Estimates, from a fitted model

Each compound, then its ML-estimated Poisson's ratio
Zr₃GeC₂, 0.22
W3Si2, 0.29
Mo₇H₁₂O₃K, 0.29
Si₀.₈₄Ga₀.₁₆Ag₂Se₃, 0.36
Ni₄Sb₁₀.₀₇Sn₁.₉₃, 0.29
Sm1.94Eu0.06O3, 0.30
Pt₀.₂Pd₀.₈, 0.38
LiGa₃As₂Se₂, 0.26
Ta₂Al₄Ge₂O₇, 0.26
LaIr (space group Fm3̄m, no. 225), 0.38
AlAu, 0.34
Mo₂AlC, 0.26
Sr0.3Ba0.7ZrO3, 0.25
Na₅Li₄Ge₄Zn₂Ga, 0.23
CoMg₃Sn₄, 0.29
O₀.₅Zr₁.₅Hf₃C₂N₃ (space group Fm3̄m, no. 225), 0.23